Rough figures, taken from calculations and perturbed at random.

For the migration energy along at least the [1 2 -1] direction for vacancy-assisted diffusion of substitutional Zr on Ga sites in gallium antimonide (-2 charge state), the approximate HSE06 hybrid DFT value is about 1.8 eV.
Note that the approximate r2SCAN meta-GGA three-dimensional migration energy for Zn interstitial migration in zinc-blende boron nitride (F-43m, No. 216, +2 charge state) is about 1.01 eV.
When vacancy-assisted diffusion of substitutional Mg on In sites in indium phosphide (-4 charge state) (remark: The guest and the vacancy have formal charges of one sign, so they may repel, and be kept together only by the definition; In r2SCAN a form with the empty site further from the guest, or the host further rearranged, lies up to 0.2 eV below the lowest compact form) is treated with approximate HSE06 hybrid DFT, the three-dimensional migration energy is 1.63 eV.
Within the approximate r2SCAN meta-GGA approximation, the E_mig along [0 0 1] for Ga interstitial migration in β-silicon nitride (P63/m, No. 176, +1 charge state) takes the value 0.5 eV.
System: Mo migration by the vacancy mechanism in TiN (Fm-3m, rock-salt, on Ti's site, paired with a vacancy of Ti) (remark: The test that the top is a first-order saddle didn't settle); functional: approximate r2SCAN meta-GGA; three-dimensional migration energy: 4.20 eV.
For vacancy-assisted diffusion of substitutional Li on Zn sites in zinc-blende ZnS (F-43m, No. 216, -3 charge state) (remark: The guest and the vacancy have formal charges of one sign, so they may repel, and be kept together only by the definition), the approximate r2SCAN meta-GGA three-dimensional migration energy is 0.83 eV.
As for Ag interstitial migration in cuprite cuprous oxide (Pn-3m, No. 224, neutral, unpaired electrons: 1) (remark: The search reached its limit of time before it had tried every likely hop, so a lower path is likelier than usual; The lowest form's or the saddle's largest moves, in the smaller cell and then in HSE06, add up to over 0.8 Å, so HSE06's value is less sure), the three-dimensional migration energy with approximate r2SCAN meta-GGA comes out at about 0.33 eV.
Approximate HSE06 hybrid DFT | Be interstitial migration in β-gallium oxide (C2/m, No. 12, +2 charge state) | E_mig along [0 1 0] | about 0.4 eV
The three-dimensional migration energy for Zr interstitial migration in 3C-silicon carbide (F-43m, No. 216, +4 charge state) (remark: In r2SCAN a form with the displaced host atom further from the guest, or the host further rearranged, lies up to 0.5 eV below the lowest compact form), according to approximate HSE06 hybrid DFT, is 2.78 eV.
Within approximate r2SCAN meta-GGA, the three-dimensional migration energy for Li migration by the interstitial mechanism in GaSb (F-43m, zinc-blende, charge +1) comes to 0.7 eV.
The table lists the approximate HSE06 hybrid DFT three-dimensional migration energy for Ta interstitial migration in rhombohedral lanthanum aluminate (R-3c, No. 167, +2 charge state, unpaired electrons: 1) as 1.7 eV.
This section concerns Al migration by the vacancy mechanism in ZnS (F-43m, zinc-blende, on Zn's site, paired with a vacancy of Zn, charge -1), whose three-dimensional migration energy in approximate r2SCAN meta-GGA is 0.96 eV.
Note that the approximate r2SCAN meta-GGA three-dimensional migration energy for H migration by the interstitial mechanism in Mo (Im-3m, bcc) is 0.35 eV.
